AgPt₄Sn₅ (#123) was studied in ML-r2SCAN, where its elastic stiffness C11 equals 162 GPa. Al₄KLi₁₂Sc₃Zn (#166) was studied in ML-r2SCAN, where its imaginary part of the dielectric constant due to interband transitions at 1.25 eV equals 22.3. Within ML-r2SCAN, La₃MgPd₈ (#160) is found to have a reflectivity (450 nm) of 50.1 %. CaCu₂In₃ (#63) was studied in ML-r2SCAN, where its current spin polarization equals 18 %. BiNiRhSn (#216) was studied in ML-r2SCAN, where its imaginary part of the dielectric constant due to interband transitions at 0.5 eV equals 47. BLaSc₅ (#123) was studied in ML-r2SCAN, where its imaginary part of the dielectric constant due to interband transitions at 5 eV equals 5.25. CaGe₂Pt₃ (#123) was studied in ML-r2SCAN, where its average volume per atom equals 18.0 Å3/atom. Within ML-PBEsol, AsGe₃Nd₄ (#65) is found to have a total DOS at the Fermi energy of 0.495 per eV per atom. Within ML-r2SCAN+rVV10, Rb3SnCl7 (C2/c) is found to have an average volume per atom of 30.1 Å3/atom. Al₃Au₄Nb₉RhTa₁₂ (#9) was studied in ML-r2SCAN, where its product of bulk resistivity and mean free path (ρ0λ) along the optimal axis equals 16.5 ×10⁻¹⁶ Ω m². Within ML-r2SCAN, gadolinium metaborate (#167) is found to have a hole Fröhlich coupling constant of 5.3. Within ML-r2SCAN, MnN₆P₂Pa (#160) is found to have an energy difference from the first conduction band to the next with the same spin of 0.07 eV. Within ML-r2SCAN, Mn₈Rh₄Sn (#12) is found to have a spin polarization of the density of states at the Fermi level of 3 %. BaNiPr₂S₅ (#140) was studied in ML-r2SCAN shifted to the HSE06 gap, where its refractive index perpendicular to the c axis at 589 nm equals 2.97. AgIn₃O₂Sb₂ (#115) was studied in ML-r2SCAN+rVV10, where its longitudinal wave velocity equals 3.70 km s⁻¹. In0.0625Al0.125Ga0.8125N/InN on In0.0625Al0.9375N(0001) was studied in ML-HSE06 + SOC, where its estimated band gap of In₀.₀₆₂₅Al₀.₁₂₅Ga₀.₈₁₂₅N equals 3.17 eV. Within ML-r2SCAN+U, CoF₄K (#62) is found to have an average volume per atom of 14.3 Å3/atom. InIrS (#31) was studied in ML-r2SCAN, where its vibrational contribution to the free energy at 298 K equals -16 meV/atom. ScV2NiO8 (P21/c) was studied in ML-r2SCAN+U, where its Debye temp. equals 515 K. Zr4TiAl3 (Pmma) was studied in ML-r2SCAN, where its imaginary part of the dielectric constant due to interband transitions at 5 eV equals 7.47. Within ML-r2SCAN shifted to the HSE06 gap, La2HgO4 (Pnma) is found to have a νd of 25.3. Within ML-r2SCAN+U shifted to the HSE06 gap, Mn₂NbO₆ (#102) is found to have a direct-transition absorption coefficient α(589 nm) of 4.7 per μm. C₂F₂HgO₆Pb₂ (#166) was studied in ML-r2SCAN+rVV10 shifted to the HSE06 gap, where its refractive index perpendicular to the c axis at 589 nm equals 2.05. Within ML-r2SCAN, BiS₄Ta (#65) is found to have an average volume per atom of 24.5 Å3/atom.